Estimates for ideal, clean interfaces

With ML-predicted r2SCAN+rVV10, we obtain for Pnma Ni2Ge(101) on Cmcm BaCu4S3(011) (remark: this method failed a lab check: work of separation) a work of separation of 1.7 J/m2. With ML-predicted r2SCAN+rVV10, we obtain for gold(110) [Fm-3m] on rubidium selenide (110) [Fm-3m] (remark: this method failed a lab check: work of separation) a work of separation of 1 J/m2. Calculations on the gallium(010)/molybdenum diboride (01−12) interface with ML-predicted r2SCAN+rVV10 (remark: this method has passed no lab check, and failed one on pairs that react) yield a work of separation of 2.7 J/m2. Calculations on magnesium hydride (110) [P42/mnm] on CaIr2P2(0001) [P3221] with ML-predicted r2SCAN+rVV10 yield a work of separation of 1.3 J/m2. Calculations on Y2BiO2(001) [I4/mmm] on TaIr3(111) [Pm-3m] with ML-predicted r2SCAN+rVV10 yield a work of separation of 3.1 J/m2. With ML-predicted r2SCAN+rVV10, we obtain for ruthenium dioxide (110) [P42/mnm] on calcium sulfide (100) [Fm-3m] (remark: this method failed a lab check: work of separation) a work of separation of 1 J/m2. Calculations on silver(111) [Fm-3m] on scandium monosulfide (100) [Fm-3m] with ML-predicted r2SCAN+rVV10 yield a work of separation of 1.1 J/m2. With ML-predicted r2SCAN+rVV10, we obtain for dysprosium(10-11) [P63/mmc] on erbium(0001) [P63/mmc] a work of separation of 2.2 J/m2. Calculations on zirconium nitride (100) [Fm-3m] on CaCd2As2(0001) [P-3m1] with ML-predicted r2SCAN+rVV10 (remark: this method failed a lab check: work of separation) yield a work of separation of 1 J/m2. Calculations on strontium nitride bromide (0001) [R-3m] on indium vanadate (010) [Cmcm] with ML-predicted r2SCAN+rVV10 yield a work of separation of 1 J/m2. Calculations on dicalcium stannide (100) [Pnma] on scandium niobate (010) [P2/c] with ML-predicted r2SCAN+rVV10 yield a work of separation of 1.1 J/m2. Calculations on tungsten disilicide (001) [I4/mmm] on lanthanum oxide (110) [Ia-3] with ML-predicted r2SCAN+rVV10 (remark: this method failed a lab check: work of separation) yield a work of separation of 1.5 J/m2. Calculations on YAg(110) [Pm-3m] on TbZn(111) [Pm-3m] with ML-predicted r2SCAN+rVV10 yield a work of separation of 2.2 J/m2. Calculations on zirconium pentatelluride (010) [Cmcm] on dinickel boride (101) [I4/mcm] with ML-predicted r2SCAN+rVV10 yield a work of separation of 1.1 J/m2. Calculations on Pd20Te7(01-12) [R-3] on CuAl(001) [C2/m] with ML-predicted r2SCAN+rVV10 yield a work of separation of 3.1 J/m2. Calculations on Imm2 SrSi6N8(100) on Pn-3m SiC2N4(100) with ML-predicted r2SCAN+rVV10 yield a work of separation of 1.8 J/m2.